Fm-3m Au(110) on Pnna SnWO4(010) by ML-r2SCAN+rVV10 with HSE06 band edges (remark: this method failed a lab check) → Schottky barrier height for electrons 0.4 eV